Values estimated by a neural network for possibly hypothetical materials (not calculations)

Calculations on CuNi2Mo3Pt6 (P4mm, no. 99) with ML-r2SCAN yield an absorptive part of the interband relative permittivity at 1 eV of 62.

With ML-r2SCAN, we obtain for FeZnGa (P6_3/mmc, no. 194) a saturation magnetisation μ_0M_s of 0.000 T.